LiCuP2S6 [P42/m], neutral P vacancy, P-rich by ML-r²SCAN → formation energy 2.40 eV
Cu$_2$LaSi$_2$ [I4/mmm], neutral Cu vacancy, Cu-rich growth conditions by ML-r²SCAN → formation energy 1.27 eV
ordered YAl$_7$Zn$_{3.5}$Hg$_{0.5}$Se$_{16}$ [P$\bar{1}$], neutral Se vacancy, Se-rich growth conditions by ML-r²SCAN → formation energy 1.81 eV
Al$_7$ScTe$_6$O$_6$ [P2$_1$/c], neutral O vacancy, O-rich growth conditions by ML-r2SCAN+U → formation energy 6.22 eV
In$_3$Pt$_2$ [P$\bar{3}$m1], neutral Pt vacancy, Pt-rich growth conditions by ML-r²SCAN → formation energy 1.14 eV
IrVTe5 [Pnma], neutral V vacancy, V-rich by ML-r2SCAN+U → formation energy 2.64 eV
Sn$_{12}$Ni$_7$Gd [Im$\bar{3}$], neutral Sn vacancy, Sn-rich growth conditions by ML-r²SCAN → formation energy 1.26 eV
Si$_7$Sn$_9$C$_4$O$_{25}$ [C222], neutral O vacancy, O-rich growth conditions by ML-r²SCAN → formation energy 4.55 eV
NbTi2O4 [Cmcm], neutral Ti vacancy, Ti-rich by ML-r2SCAN+U → formation energy 1.68 eV
Cu$_3$BiSbMo$_3$Se$_{16}$ [Amm2], neutral Se vacancy, Se-rich growth conditions by ML-r2SCAN+rVV10 → formation energy 0.62 eV
ZrLa$_3$N$_4$ [Cmmm], neutral N vacancy, N-rich growth conditions by ML-r²SCAN → formation energy 3.31 eV
PdMoSi [Pnma], neutral Pd vacancy, Pd-rich growth conditions by ML-r²SCAN → formation energy 1.64 eV
Cd$_2$Li$_4$N$_2$Se [P$\bar{3}$m1], neutral Se vacancy, Se-rich growth conditions by ML-r²SCAN → formation energy 3.70 eV
BiAlAgSc$_4$Ca [Ima2], neutral Bi vacancy, Bi-rich growth conditions by ML-r²SCAN → formation energy 3.77 eV
Rh2MnIr3Sn4 [P-4m2], neutral Sn vacancy, Sn-rich by ML-r²SCAN → formation energy 2.08 eV
SiP2 [Pa-3], neutral P vacancy, P-rich by ML-r²SCAN → formation energy 1.87 eV
Ta2V3Ni [R-3m], neutral Ni vacancy, Ni-rich by ML-r²SCAN → formation energy 3.10 eV
La3Zn5 [Cmcm], neutral Zn vacancy, Zn-rich by ML-r²SCAN → formation energy 0.86 eV
Al$_2$MgCa$_4$ [R$\bar{3}$m], neutral Mg vacancy, Mg-rich growth conditions by ML-r²SCAN → formation energy 0.81 eV
CrZn$_2$O$_5$ [C2/c], neutral O vacancy, O-rich growth conditions by ML-r²SCAN → formation energy 2.33 eV
In2S3 [I41/amd], neutral S vacancy, S-rich by ML-r²SCAN → formation energy 2.23 eV
NbNa$_6$As$_3$O [P2$_1$3], neutral Na vacancy, Na-rich growth conditions by ML-r2SCAN+rVV10 → formation energy 1.67 eV
zircon VGdO$_4$, neutral O vacancy, O-rich growth conditions by ML-r²SCAN → formation energy 5.73 eV
Pt$_6$Pd$_2$Zr$_3$La$_9$ [R$\bar{3}$], neutral La vacancy, La-rich growth conditions by ML-r²SCAN → formation energy 2.00 eV
Ba6ZrGa4Sn6Se8 [I-4], neutral Se vacancy, Se-rich by ML-r²SCAN → formation energy 3.98 eV
Ir$_3$Mg$_3$HoLi$_3$I$_3$O$_{21}$ [P$\bar{1}$], neutral Ir vacancy, Ir-rich growth conditions by ML-r²SCAN → formation energy 2.94 eV
Co$_2$Mn$_3$La [Amm2], neutral Mn vacancy, Mn-rich growth conditions by ML-r²SCAN → formation energy 1.18 eV
MgRh5 [Cmmm], neutral Rh vacancy, Rh-rich by ML-r²SCAN → formation energy 1.46 eV
CaMgO$_2$ [P3m1], neutral O vacancy, O-rich growth conditions by ML-r²SCAN → formation energy 6.58 eV
Rh$_9$TiTa$_2$ [P4/mmm], neutral Ta vacancy, Ta-rich growth conditions by ML-r²SCAN → formation energy 4.82 eV
ordered CaHf$_{0.5}$Ti$_{0.5}$O$_3$ [P2$_1$/c], neutral O vacancy, O-rich growth conditions by ML-PBE0 → formation energy 6.52 eV
MgRhBi [Cmcm], neutral Rh vacancy, Rh-rich by ML-r²SCAN → formation energy 0.70 eV